| Compound | Space group | System | Functional | Surface energy [J/m2] |
|---|---|---|---|---|
| CsRbGdYO4 | P2/m | (10-1) surface | ML-r2SCAN+rVV10 | 0.62 |